Surrogate-model predictions

Q: What does surrogate HSE06 give for a Sr-for-In substitution adjacent to an interstitial Cr atom (Sr_In–Cr_i) in cubic indium monophosphide (No. 216)?
A: The binding energy E_b (positive = bound) for Sr_In′ + Cr_i^•• ⇌ (Sr_In-Cr_i)^• is 0.95 eV.

Task: estimate the ML-predicted HSE06 result for In on Ce's site next to Sn on Ce's site in ceria (CeO2) (Fm-3m).
Answer: binding energy E_b (positive = bound) for E_F = E_v + E_g/2 0.24 eV